Calculated results with some random noise added

approximate HSE06 predicts that a defect pair of a fluorine atom occupying an oxygen lattice site and a native oxygen interstitial in HfO2 in Pca2_1, #29 (remark: the host may rearrange around F_O–O_i(+2)) has a binding energy (positive if they attract) (F_O(+1) + O_i(+1) → F_O–O_i(+2)) of -0.19 eV.
approximate HSE06 predicts that C on Si's site next to N on Si's site in diamond cubic Si in Fd-3m has a binding energy (positive if they attract) (between neutral defects) of 0.62 eV.
approximate HSE06 predicts that a defect pair of a silicon atom occupying a hafnium lattice site and a strontium atom occupying a hafnium lattice site in HfZrO4 in Pc, #7 (an ordered alloy) (remark: some electrons of Si_Hf(-2) may be the host's own) has a binding energy (positive if they attract) (Fermi level at the conduction band's bottom) of -0.49 eV.
approximate HSE06 gives a defect pair of a boron substitutional and a gallium substitutional in Ge a binding energy (positive if they attract) (between neutral defects) of -0.12 eV.
approximate HSE06 predicts that a defect pair of a calcium atom occupying a gallium lattice site and a cadmium atom occupying a gallium lattice site in GaN has a binding energy (positive if they attract) (between neutral defects) of -0.03 eV.
approximate HSE06 predicts that a defect pair of a magnesium atom occupying a zirconium lattice site and a silicon atom occupying a zirconium lattice site in baddeleyite (ZrO2) (remark: some electrons of Mg_Zr–Si_Zr(-3) may be the host's own; some electrons of Si_Zr(-2) may be the host's own) has a binding energy (positive if they attract) (Fermi level at the conduction band's bottom) of -0.02 eV.
approximate HSE06 predicts that La on Zr's site next to Y on Zr's site in ZrSiO4 in I41/amd has a binding energy (positive if they attract) (La_Zr(-1) + Y_Zr(-1) → La_Zr–Y_Zr(-2)) of -0.57 eV.
approximate HSE06 gives a defect pair of a magnesium atom occupying a zinc lattice site and a fluorine interstitial defect in InGaZnO4 in P2/m, #10 (an ordered alloy) (remark: Mg_Zn–F_i can rearrange into a lower defect; F_i can rearrange into a lower defect) a binding energy (positive if they attract) (between neutral defects) of 0.23 eV.
approximate HSE06 predicts that a vacancy of Zn next to interstitial H in ZnTe in F-43m (remark: v_Zn–H_i(-3) is lower with its parts further apart) has a binding energy (positive if they attract) (v_Zn(-2) + H_i(-1) → v_Zn–H_i(-3)) of -0.89 eV.
approximate HSE06 predicts that a defect pair of a chlorine atom occupying a sulfur lattice site and a hydrogen interstitial defect in zinc-blende ZnS in F-43m, #216 has a binding energy (positive if they attract) (between neutral defects) of 2.65 eV.
approximate HSE06 predicts that a defect pair of a boron atom occupying a silicon lattice site and a phosphorus atom occupying a germanium lattice site in zinc-blende SiGe in F-43m, #216 (an ordered alloy) (remark: B_Si–P_Ge(0) can rearrange into a lower defect; B_Si(-1) can rearrange into a lower defect) has a binding energy (positive if they attract) (between neutral defects) of 1.63 eV.
approximate HSE06 predicts that a defect pair of an indium atom occupying a gallium lattice site and an arsenic monovacancy in GaAs (remark: v_As can rearrange into a lower defect) has a binding energy (positive if they attract) (In_Ga(0) + v_As(+1) → In_Ga–v_As(+1)) of 0.74 eV.